KCoN [P4/mmm], (103) facet | ML-r2SCAN meta-GGA | work function Φ 2.2 eV
SrMg$_{3}$SiP$_{4}$ [I4$_{1}$/a], magnesium-on-strontium antisite, in the growth that favours it most | ML-r2SCAN with HSE06 band edges (remark: further charges may be stable) | defect formation energy E^f for a mid-gap Fermi level 0.8 eV